Approximate values from a learned model for materials that may not exist (not calculations):

Calculations on crystalline Ir3Ta on amorphous ZrO2 with ML-DFT-r2SCAN (remark: a learned potential made the glass; this method failed a lab check) yield a Φ_m,eff of 4.44 eV.
Calculations on the interface between WHf and a-ZrO2 with ML-DFT-r2SCAN (remark: a learned potential made the glass; this method failed a lab check) yield a Φ_m,eff of 3.74 eV.
With ML-DFT-r2SCAN, we obtain for the interface between crystalline Hf3TaN4 and a-HfSiO4 (remark: a learned potential made the glass; this method failed a lab check) a Φ_m,eff of 4.91 eV.
Calculations on the interface between largely disordered Hf3Be and a-HfO2 with ML-DFT-r2SCAN (remark: a learned potential made the glass; this method failed a lab check) yield a Φ_m,eff of 3.54 eV.
Calculations on the interface between crystalline Rh3Ti and a-Al2O3 with ML-DFT-r2SCAN (remark: a learned potential made the glass; this method failed a lab check) yield a Φ_m,eff of 4.68 eV.
Calculations on the interface between BeGa and a-ZrO2 with ML-DFT-r2SCAN (remark: a learned potential made the glass; this method failed a lab check) yield a Φ_m,eff of 3.74 eV.
Calculations on the interface between Pb3Mg and a-HfO2 with ML-DFT-r2SCAN (remark: a learned potential made the glass; this method failed a lab check) yield a Φ_m,eff of 3.60 eV.
Calculations on the interface between crystalline Lu3Zn and a-ZrO2, with 7 interfacial O atoms per nm² with ML-DFT-r2SCAN (remark: a learned potential made the glass; this method failed a lab check) yield a Φ_m,eff of 3.47 eV.
With ML-DFT-r2SCAN, we obtain for the interface between Ti and a-SiO2 (remark: a learned potential made the glass; this method failed a lab check) a Φ_m,eff of 3.75 eV.
Calculations on the interface between CaTc and a-ZrO2 with ML-DFT-r2SCAN (remark: a learned potential made the glass; this method failed a lab check) yield a Φ_m,eff of 3.56 eV.
Calculations on the interface between crystalline VC and a-HfO2, with 7 interfacial O atoms per nm² with ML-DFT-r2SCAN (remark: a learned potential made the glass; this method failed a lab check) yield a Φ_m,eff of 4.42 eV.
Calculations on the interface between crystalline TaW and a-ZrO2 with ML-DFT-r2SCAN (remark: a learned potential made the glass; this method failed a lab check) yield a Φ_m,eff of 3.79 eV.
With ML-DFT-r2SCAN, we obtain for the interface between RhZn and a-HfO2 (remark: a learned potential made the glass; this method failed a lab check) a Φ_m,eff of 4.12 eV.
Calculations on the interface between Zn3Cd and a-ZrO2 with ML-DFT-r2SCAN (remark: a learned potential made the glass; this method failed a lab check) yield a Φ_m,eff of 3.86 eV.
Calculations on the interface between Cr3Sn and a-ZrO2, with 4.5 interfacial O atoms per nm² with ML-DFT-r2SCAN (remark: a learned potential made the glass; this method failed a lab check) yield a Φ_m,eff of 4.39 eV.
With ML-DFT-r2SCAN, we obtain for the interface between TaPt and a-ZrO2 (remark: a learned potential made the glass; this method failed a lab check) a Φ_m,eff of 4.13 eV.